Estimated by a model fitted to DFT

Fm-3m CeO2(111) on Fd-3m C(111) by ML-r2SCAN+rVV10 -> work of separation 2.7 J m-2
F-43m BN(110) on Pbam Pb3O4(100) by ML-r2SCAN+rVV10 -> work of separation 0.89 J m-2
P4/nmm CaHI(001) on F-43m InSb(100) by ML-r2SCAN+rVV10 -> work of separation 0.18 J m-2
Pt2Si (100)/Nb3Al2C (110) junction by ML-r2SCAN+rVV10 -> work of separation 3.71 J m-2
SnTe (111)/Ag5SbS4 (010) junction by ML-r2SCAN+rVV10 -> work of separation 0.44 J m-2
YB12 (111)/Re (0001) junction by ML-r2SCAN+rVV10 -> work of separation 6.24 J m-2
AlB2 (10-11)/NaInSe2 (10-14) junction by ML-r2SCAN+rVV10 (remark: this method failed a lab check: work of separation) -> work of separation 0.79 J m-2
ZrMo2 (110)/FePt (100) junction by ML-r2SCAN+rVV10 -> work of separation 5.39 J m-2